These calculated values have been blurred a little, so none is exact

approximate HSE06 predicts that a complex of a Hf-site vacancy and a Si-on-Hf antisite defect in Hf1 O4 Si1 (space group I41/amd) (remark: the host may rearrange around Si_Hf–v_Hf(+2); the host may rearrange around Si_Hf–v_Hf(+1)) has a (2+/1+) thermodynamic transition level above the valence band edge of 0.48 eV.

approximate HSE06 predicts that Ca on Zr's site next to Nb on Zr's site in monoclinic ZrO2 (space group P21/c) (remark: the host may rearrange around Ca_Zr–Nb_Zr(+1)) has a (1+/1−) thermodynamic transition level above the valence band edge of 1 eV.

approximate HSE06 predicts that a complex of a Hf-site vacancy and substitutional F on the O site in Hf1 O2 (space group Pca21) (remark: F_O–v_Hf(-5) may not be converged; F_O–v_Hf can rearrange into a lower defect) has a (3−/5−) thermodynamic transition level above the valence band edge of 5.9 eV.

approximate HSE06 gives a Zn-site vacancy in sphalerite (ZnS) a (0/2−) thermodynamic transition level above the valence band edge of 0.66 eV.

approximate HSE06 gives C on O's site next to Zn on Al's site in α-Al2O3 (space group R-3c) (remark: C_O–Zn_Al(+5) may not be converged; C_O–Zn_Al(+3) has rearranged away from the named sites; the host may rearrange around C_O–Zn_Al(+5)) a (5+/3+) thermodynamic transition level above the valence band edge of 1.01 eV.

approximate HSE06 predicts that a complex of substitutional N on the O site and substitutional In on the Sn site in tetragonal rutile SnO2 (remark: In_Sn–N_O(+4) may not be converged) has a (4+/3+) thermodynamic transition level above the valence band edge of 1.21 eV.

approximate HSE06 gives a complex of substitutional Ti on the Ga site and substitutional S on the O site in beta-Ga2O3 a (3+/1+) thermodynamic transition level above the valence band edge of 1.43 eV.

approximate HSE06 predicts that Al on Si's site next to a vacancy of Si in 4H-SiC (space group P63mc) (remark: Al_Si–v_Si can rearrange into a lower defect) has a (2−/3−) thermodynamic transition level above the valence band edge of 2.59 eV.

approximate HSE06 predicts that C on O's site in alpha-quartz SiO2 (space group P3221) has a (2+/0) thermodynamic transition level above the valence band edge of 2.22 eV.

approximate HSE06 gives a N-site vacancy in h-BN (space group P63/mmc) a (1+/0) thermodynamic transition level above the valence band edge of 3.08 eV.

approximate HSE06 predicts that a complex of substitutional W on the In site and substitutional C on the O site in bixbyite In2O3 (space group Ia-3) (remark: C_O–W_In(+6) has rearranged away from the named sites; the host may rearrange around C_O–W_In(+6); C_O–W_In(+6) may not be converged; C_O–W_In(+5) has rearranged away from the named sites; the host may rearrange around C_O–W_In(+5); C_O–W_In(+5) may not be converged; a level of C_O–W_In may be missing) has a (6+/5+) thermodynamic transition level above the valence band edge of 1.18 eV.

approximate HSE06 gives a complex of substitutional Y on the Zr site and substitutional Sr on the Hf site in Hf1 O4 Zr1 (space group Pc) (an ordered alloy) (remark: the host may rearrange around Sr_Hf–Y_Zr(+1); the host may rearrange around Sr_Hf–Y_Zr(0)) a (1+/0) thermodynamic transition level above the valence band edge of 0.24 eV.